Surrogate-model predictions

Formula  Space group  System  Functional  Migration barrier [eV]
zinc-blende gallium phosphide  F4̄3m  interstitial Hf diffusion, 2+ charge state  ML-predicted r²SCAN  1.58
3C-silicon carbide  F4̄3m  vacancy-assisted diffusion of substitutional N on Si sites, 1- charge state  estimated r²SCAN  4.92
BeO  P63mc  Zr migration by the interstitial mechanism, wurtzite, charge +2  surrogate HSE  1.95
BAs  F-43m  Hf migration by the interstitial mechanism, zinc-blende, charge +1  estimated HSE  2.75
Y2O3  Ia-3  Bi migration by the interstitial mechanism, bixbyite, charge +3  surrogate r²SCAN  1.7
ZrO2  P21/c  Re migration by the vacancy mechanism, monoclinic, on Zr's site, paired with a vacancy of Zr, charge -3  surrogate r²SCAN  3.2
rutile titanium dioxide  P4₂/mnm  vacancy-assisted diffusion of substitutional Cl on O sites, 1+ charge state  ML-estimated r²SCAN  2.53
Ge  Fd-3m  K migration by the interstitial mechanism, diamond-cubic, charge +1  ML-estimated r²SCAN  1.35